Surrogate-model predictions

Calculations on the C(Al)–Hf(Al) pair in theta-alumina with ML-hybrid DFT (HSE06) yield a pairing energy (neutral defects, > 0 is attractive) of 2.51 eV.